Surrogate-model predictions

- I4/mmm In(001) on Fm-3m Mg2Si(110): ML-predicted r²SCAN+rVV10 (remark: this method failed a lab check: work of separation) W_sep 1.04 J/m2
- rhombohedral RbHoO₂ (0001) deposited on orthorhombic PbZrO₃ (011): ML-predicted r²SCAN+rVV10 W_sep 0.59 J/m2
- tetragonal TiAl (001) deposited on hexagonal WSe₂ (0001): ML-predicted r²SCAN+rVV10 (remark: this method failed a lab check: work of separation) W_sep 1.67 J/m2
- cubic KCl (100) deposited on cubic Rb₂SnCl₆ (100): ML-predicted r²SCAN+rVV10 W_sep 0.15 J/m2
- W (110) on top of MoB (112) (α-MoB structure): ML-predicted r²SCAN+rVV10 (remark: this method has passed no lab check, and failed one on pairs that react) W_sep 5.16 J/m2
- fcc Ni (100) deposited on tetragonal Sr₂TiO₄ (001): ML-predicted r²SCAN+rVV10 (remark: this method failed a lab check: work of separation) W_sep 0.91 J/m2
- cubic YH₂ (110) deposited on rhombohedral LaAlO₃ (101̄1): ML-predicted r²SCAN+rVV10 (remark: this method failed a lab check: work of separation) W_sep 1.46 J/m2
- MAX-phase V₂GaC (0001) deposited on CsCl-type NdZn (110): ML-predicted r²SCAN+rVV10 W_sep 3.21 J/m2